Surrogate-model predictions

{"compound": "Ir(111) on a GeO₂(100) (rutile structure) substrate", "method": "surrogate r2SCAN+rVV10", "remark": "this method failed a lab check: a work of adhesion's change between two substrates", "work of separation W_sep [J/m2]": 1.01}
{"compound": "P-3m1 SrMg2Bi2(10-11) on P2/c MgWO4(010)", "method": "surrogate r2SCAN+rVV10", "work of separation W_sep [J/m2]": 0.54}
{"compound": "Mo(110) on LiGaO2(010) (β-NaFeO2 structure)", "method": "surrogate r2SCAN+rVV10", "remark": "this method failed a lab check: a work of adhesion's change between two substrates", "work of separation W_sep [J/m2]": 2.14}
{"compound": "CrB(010) [Cmcm] on top of ZrTe(112̄0) [P6̄m2]", "method": "surrogate r2SCAN+rVV10", "work of separation W_sep [J/m2]": 2.66}